These calculated values have been blurred a little, so none is exact

1. alpha-quartz SiO₂ (P3₂21), C_Si-N_O: approximate DFT-HSE06 transition level above valence band (0/-1) 3.74 eV
2. 4H-SiC (P6₃mc), Cᵢ-Fᵢ: approximate DFT-HSE06 (remark: the host may rearrange around C_i–F_i(+3); the host may rearrange around C_i–F_i(+1)) transition level above valence band (+3/+1) 0.34 eV
3. wurtzite GaN, F_N-Zn_Ga: approximate DFT-HSE06 transition level above valence band (+1/-1) 3.18 eV
4. HfZrO₄ (Pc), Al_Zr-Sc_Hf, alloy in an ordered configuration: approximate DFT-HSE06 (remark: Al_Zr–Sc_Hf(+2) can rearrange into a lower defect; the host may rearrange around Al_Zr–Sc_Hf(+2); the host may rearrange around Al_Zr–Sc_Hf(0); Al_Zr–Sc_Hf can rearrange into a lower defect) transition level above valence band (+2/0) 0.35 eV